Estimates from a network trained on simulations for possibly hypothetical materials (not simulated directly).

Ca₆GeO₈ [Fm-3m], T = 300 K | ML-r2SCAN+U | median relaxation time of heat-carrying phonons: 11 ps
IrSeF [R3m], at 300 K | ML-r2SCAN+rVV10 | median relaxation time of heat-carrying phonons: 24 ps
CsSbOF₃ [Pbam], T = 300 K | ML-r2SCAN+U | median relaxation time of heat-carrying phonons: 1.8 ps
Ni₃(OH)₂F₄ [P2₁/c], T = 300 K | ML-r2SCAN | median relaxation time of heat-carrying phonons: 8 ps